Approximate values from a learned model for materials that may not exist (not first-principles results)

When Ca1 Cl1 O2 Tl1 in P2_1/m, #11 is calculated with ML-r2SCAN, the mh is 3.7 m₀. When Fe1 O5 Sn1 V1 in Pna2_1, #33 is calculated with ML-HSE06, the predicted band-gap energy is 2.14 eV. When a Sc5Si3/4H-SiC (0001) Schottky contact is calculated with ML-r²SCAN with HSE06 band edges (remark: this method failed a lab check), the n-type barrier height is 1.10 eV. When amorphous hafnium aluminum tantalum oxide (Hf0.68Al0.18Ta0.14O1.98) is calculated with ML-r2SCAN (remark: a learned potential made the glass), the low-frequency dielectric constant is 17.5. We ran ML-r²SCAN with HSE06 band edges on a substitutional gallium impurity at the chlorine site in Cl2 Gd1 O2 Y1 in P4mm, #99 (remark: further charges may be stable) and found that its (1+/0) charge transition level above the VBM is 3.28 eV. We ran ML-r2SCAN on NiMn10N8 in C2/m and found that its shear modulus is 100 GPa. We ran ML-RPBE on the (10-1) Ba1 Rh3 Ru9 Sr3 Zr8 surface in Pm, #6 and found that its E_ads of OH (RPBE) is -1.55 eV. When amorphous W-H-B-N (22 at.% H, 12 at.% B and 10 at.% N, balance W, 2.766 g/cm3) is calculated with ML-r²SCAN+rVV10 (remark: a learned potential made the glass), the energy of formation from the elements is 0.33 eV atom⁻¹.